Output of a DFT surrogate (not first-principles results):

crystalline Ti3NbC4/zirconia gate stack, with 4.5 interfacial O atoms per nm² / ML-r²SCAN (remark: a learned potential made the glass) / work of separation with slabs frozen at the interface geometry: 3.9 J/m^2
indium phosphide (001) covered by Fe3Ge / ML-r2SCAN with HSE06 band edges (remark: this method failed a lab check) / electron injection barrier: 0.3 eV
Sr8Sb4OCl2 in I4/mmm / ML-r2SCAN+rVV10 / compression modulus: 38 GPa
C7H5CdN3S2 in P2_1/c / ML-r2SCAN+rVV10 / hole effective mass: 5 m0
crystalline Pd3HfN4/hafnium oxide gate stack / ML-r²SCAN (remark: a learned potential made the glass; this method failed a lab check) / effective workfunction Φ_eff: 4.3 eV
germanium(001) covered by Ti2AlN / ML-r2SCAN with HSE06 band edges (remark: this method failed a lab check) / electron injection barrier: 0.5 eV
body-centered tetragonal In, isolated S solute atom / ML-r²SCAN / enthalpy of solution from the pure element: 0.1 eV
Cu5Ga in C2/m, (010) surface / ML-RPBE / adsorption energy of atomic hydrogen at the GGA-RPBE level: -0.1 eV
SrAl4AgSn8Pt3Au3 in C2/m / ML-r²SCAN / plasma energy ħω_p: 4.3 eV
interface of In0.1875Al0.6875Ga0.125N with In0.25Al0.375Ga0.375N on GaN(0001) / ML-HSE06 + SOC (remark: this method failed a lab check) / hole barrier from In0.1875Al0.6875Ga0.125N into In0.25Al0.375Ga0.375N: -0.3 eV
amorphous Al52La48 oxynitride with 20% N / ML-HSE (remark: a learned potential made the glass) / estimated Eg including tail states: 3.9 eV
KAlP2S7 in C2, point defect F_{S} / ML-r2SCAN+rVV10 with HSE06 band edges (remark: further charges may be stable) / transition level ε(+1/0) measured from the VBM: 1.6 eV